Surrogate-model predictions

crystal; symmetry; case; functional; result
Ge; -; interstitial potassium atom paired with a rhenium substitutional; ML-estimated HSE06; complex binding energy (energy released on pairing) for Re(Ge)× + Kᵢ• -> (Re(Ge)-Kᵢ)• 0.31 eV
zinc-blende GaAs; F-43m; Mg on Ga's site next to interstitial Na; ML-estimated HSE06; complex binding energy (energy released on pairing) for neutral defects 1.74 eV
alpha-Al2O3; R-3c; interstitial Fe next to interstitial O; ML-HSE06; complex binding energy (energy released on pairing) for Feᵢ••• + Oᵢ× -> (Feᵢ-Oᵢ)••• 0.49 eV
hafnium oxide (HfO₂); Pca2₁; hafnium vacancy paired with a hafnium vacancy; surrogate HSE06; complex binding energy (energy released on pairing) for Fermi level at the host's own trapped hole's level 1.51 eV
β-Ga₂O₃; -; interstitial gallium paired with lanthanum at the gallium position; ML-estimated HSE06; complex binding energy (energy released on pairing) for La(Ga)× + Gaᵢ••• -> (La(Ga)-Gaᵢ)••• 0.37 eV
cubic O₃Y₂; Ia3̄; carbon at the oxygen position paired with beryllium at the yttrium position; surrogate HSE06; complex binding energy (energy released on pairing) for Be(Y)′ + C(O)•••• -> (Be(Y)-C(O))••• 3.96 eV
HfZrO4; Pc; In on Zr's site next to N on O's site, an ordered alloy; estimated HSE06; complex binding energy (energy released on pairing) for In(Zr)′ + N(O)• -> (In(Zr)-N(O))× 0.47 eV
Si; -; interstitial potassium atom paired with a silver substitutional; surrogate HSE06; complex binding energy (energy released on pairing) for neutral defects 1.19 eV